Formula & Space group & Functional & Incompressibility [GPa] \\
\hline
CaO$_{12}$Re$_4$Sr$_3$ & P2$_1$/c & ML-DFT-r2SCAN & 193 \\